Estimates, from a fitted model

For each compound: ML-estimated coefficient of linear thermal expansion [×10⁻⁶ K⁻¹]; ML-estimated thermal conductivity λ [W/(m K)]; ML-estimated bulk modulus [GPa]; ML-estimated volume per atom [Å^3]; ML-estimated highest zone-centre phonon frequency [cm⁻¹]
Ca0.9Pb0.1O, 13.6, 4.22, 109, 14.34, 460
K2GeTe3 [Cmce], 31.3, 0.82, 14.3, 36.8, 250
Bi6Te2S15, 14.5, 0.79, 31.4, 25.1, 380
ZrSi3, 10.1, 29.4, 126, 16.29, 420
Na2Mn3S6 [C2/c], 20.3, 1.97, 39.0, 20.5, 380
DyRe3Cl15, 23.3, 1.07, 14.6, 26.4, 430
TiF6, 24.9, 2.21, 12.2, 13.75, 780
MoAs0.344N0.516, 7.9, 14.6, 254, 12.70, 620
Sc0.91Yb0.09BO3, 3.7, 12.5, 167, 10.36, 1300
Re3Sb7, 9.0, 5.6, 126, 21.9, 230
GdO2 [I4/mmm], 11.6, 6.0, 157, 13.17, 730
Mo0.29Ti0.71, 8.6, 12.9, 139, 16.62, 280
NiZr0.06Ge0.94S, 11.7, 3.52, 114, 15.18, 370
Ti0.95Nb0.05Ge, 11.1, 7.2, 134, 16.10, 340
La2Ni2O5, 13.1, 3.33, 140, 12.35, 650
SrKAlF6, 19.3, 2.11, 49.5, 14.57, 610
KScSi2S6, 15.2, 1.65, 27.8, 23.4, 600
Hf0.8Zr0.2SiO4, 3.2, 9.6, 241, 10.88, 1000
BaY2O4, 10.8, 2.62, 119, 15.62, 600
SrCuS2O4, 15.0, 1.87, 50, 15.02, 940
BrCO3Ti, 18.7, 2.64, 24.5, 15.94, 1600
NaRhS2 [Pna21], 13.5, 4.40, 73, 17.77, 340
CeB2, 6.3, 31.8, 143, 12.76, 710
SmInPd2, 15.0, 21.6, 96, 19.92, 180